Estimates, from a fitted model

# ML-estimated lattice constant c [angstroms]
Te4Mn3 (R-3) 9.97
hexagonal Ba7Br2F12 (P-6, #174) 5.07
hexagonal zirconium aluminum bismuth carbide Zr2Al0.34Bi0.66C (P6_3/mmc, #194) 16.66
rhombohedral Ba3YCoMnW0.8Mo0.2O12 (R-3m, #166) 21.55
tetragonal Ge2Pd2Y (I4/mmm, #139) 10.00
tetragonal Rb2Sn3 intermetallic (I4/mmm, #139) 17.53
Cs3Nb2F9 (P63/mmc) 9.65
tetragonal B2Pd5C3 (P4/mbm, #127) 4.773
Cu4Si4Ba4Na4ClO28 (I4/m) 9.53
LaGa0.54Si1.46 (I41/amd) 18.27
hexagonal LaPdAg intermetallic (P-62m, #189) 4.488
tetragonal barium copper silicide BaCu2Si2 (I4/mmm, #139) 10.26
tetragonal SrFPbAsO3 (P4/nmm, #129) 9.15
IrMn2 (I4/mmm) 6.08
RbLiTe (P4/nmm) 8.01
CeGa2Cu2 (P4/nmm) 8.92